monoclinic lanthanum oxyorthosilicate (10-1) with a tetragonal TaRu (101) overlayer by ML-r2SCAN+rVV10 (remark: this method failed a lab check) -> work of interfacial separation 1.69 J m⁻²
Fm-3m Xe(110) on Fm-3m PbSe(110) by ML-r2SCAN+rVV10 (remark: this method failed a lab check) -> work of interfacial separation 0.18 J m⁻²
orthorhombic strontium zinc oxide (100) with a monoclinic Pd7Se2 (001) overlayer, coincidence cell 2 by ML-r2SCAN+rVV10 (remark: this method failed a lab check) -> work of interfacial separation 1.32 J m⁻²
trigonal ThCu2P2 (0001) with a tetragonal bismuth oxyselenide (112) overlayer by ML-r2SCAN+rVV10 (remark: this method failed a lab check) -> work of interfacial separation 0.78 J m⁻²
cubic thallium hexachloroplatinate (111) with a rhombohedral diyttrium carbide (10-14) overlayer by ML-r2SCAN+rVV10 (remark: this method failed a lab check) -> work of interfacial separation 2.52 J m⁻²
cubic gallium arsenide (110) with an orthorhombic nickel diantimonide (110) overlayer by ML-r2SCAN+rVV10 (remark: this method failed a lab check) -> work of interfacial separation 0.98 J m⁻²
orthorhombic LaAsTe (001) with a tetragonal diiron boride (001) overlayer by ML-r2SCAN+rVV10 (remark: this method failed a lab check) -> work of interfacial separation 1.94 J m⁻²
tetragonal Ca4P2O (001) with a rhombohedral yttrium oxyfluoride (0001) overlayer, coincidence cell 2 by ML-r2SCAN+rVV10 (remark: this method failed a lab check) -> work of interfacial separation 0.47 J m⁻²
I-42m Cu2HgSiTe4(001) on Fd-3m Si(110), fit 3 by ML-r2SCAN+rVV10 (remark: this method failed a lab check) -> work of interfacial separation 1.06 J m⁻²
P6/mmm ScB2(11-20) on R-3c Ga2O3(10-11) by ML-r2SCAN+rVV10 (remark: this method failed a lab check) -> work of interfacial separation 3.08 J m⁻²
tetragonal magnesium germanium arsenide (100) with a hexagonal YCuO2 (11-22) overlayer by ML-r2SCAN+rVV10 (remark: this method failed a lab check) -> work of interfacial separation 1.51 J m⁻²
orthorhombic strontium pyroniobate (010) with a cubic dysprosium oxide (110) overlayer by ML-r2SCAN+rVV10 (remark: this method failed a lab check) -> work of interfacial separation 1.32 J m⁻²
rhombohedral IGZO (11-20) with a rhombohedral RbLuS2 (10-14) overlayer by ML-r2SCAN+rVV10 (remark: this method failed a lab check) -> work of interfacial separation 1.18 J m⁻²
orthorhombic barium indate (100) with a hexagonal gadolinium indate (10-10) overlayer by ML-r2SCAN+rVV10 (remark: this method failed a lab check) -> work of interfacial separation 2.15 J m⁻²
hexagonal gallium nitride (10-10) with a rhombohedral SmSI (0001) overlayer by ML-r2SCAN+rVV10 (remark: this method failed a lab check) -> work of interfacial separation 0.30 J m⁻²
titanium dioxide (101) [P42/mnm] with a hexagonal sodium antimonide (10-10) overlayer, coincidence cell 2 by ML-r2SCAN+rVV10 (remark: this method failed a lab check) -> work of interfacial separation 0.69 J m⁻²
cubic lead telluride (100) with a cubic niobium (110) overlayer by ML-r2SCAN+rVV10 (remark: this method failed a lab check) -> work of interfacial separation 2.17 J m⁻²
cubic lithium telluride (111) with a tetragonal protactinium (101) overlayer by ML-r2SCAN+rVV10 (remark: this method failed a lab check) -> work of interfacial separation 0.69 J m⁻²
tetragonal CuAu (101) with a tetragonal cobalt distannide (110) overlayer by ML-r2SCAN+rVV10 (remark: this method failed a lab check) -> work of interfacial separation 2.00 J m⁻²
titanium dioxide (100) [P42/mnm] with a cubic platinum (110) overlayer by ML-r2SCAN+rVV10 (remark: this method failed a lab check) -> work of interfacial separation 1.03 J m⁻²
Fd-3m LaPt2(111) on Fm-3m Cu(111), fit 3 by ML-r2SCAN+rVV10 (remark: this method failed a lab check) -> work of interfacial separation 2.81 J m⁻²
orthorhombic barium bromide (001) with a cubic rubidium fluoride (100) overlayer, coincidence cell 2 by ML-r2SCAN+rVV10 (remark: this method failed a lab check) -> work of interfacial separation 0.31 J m⁻²
monoclinic Ta2Te3 (20-1) with a rhombohedral calcium carbonate (0001) overlayer by ML-r2SCAN+rVV10 (remark: this method failed a lab check) -> work of interfacial separation 0.26 J m⁻²
cubic copper (100) with a cubic niobium iron antimonide (100) overlayer, coincidence cell 2 by ML-r2SCAN+rVV10 (remark: this method failed a lab check) -> work of interfacial separation 2.95 J m⁻²